Wherever a method is named below, the value is a machine-learned estimate of what it would give, not a calculation or measurement. Some random noise has been added.

For nickel monoaluminide (110) deposited over chlorine at a dose of 9.2e14 cm^-2 on B-ended aluminium diboride-type zirconium diboride (0001) (remark: this method has passed no lab check, and failed one on pairs that react), we find the surrogate r2SCAN+rVV10 relaxed interfacial work of separation to be about 0.7 J m⁻².
The separation energy per unit area (after relaxation, impurity kept on the side that minimizes the energy) obtained with surrogate r2SCAN+rVV10 for rhombohedral MoB2-type molybdenum diboride (10-14) covered first with hydrogen at 1/4 monolayer coverage and then with magnesium (0001) (remark: this method has passed no lab check, and failed one on pairs that react) is about 2.4 J m⁻².
At the surrogate r2SCAN+rVV10 level, the relaxed separation energy per unit area for palladium (111) on rutile-type ruthenium dioxide (110) with 8.9e14 silicon atoms per square centimetre where the two meet (remark: this method has passed no lab check, and failed one on pairs that react) is about 3.10 J m⁻².
If you need the relaxed work of separation (impurity left on the energetically preferred surface) for an interface holding 2.0 sulfur atoms per square nanometre between ruthenium aluminide (110) and zirconia (111) (baddeleyite type) (remark: this method failed a lab check: a work of adhesion's change between two substrates), surrogate r2SCAN+rVV10 gives about 1.1 J m⁻².
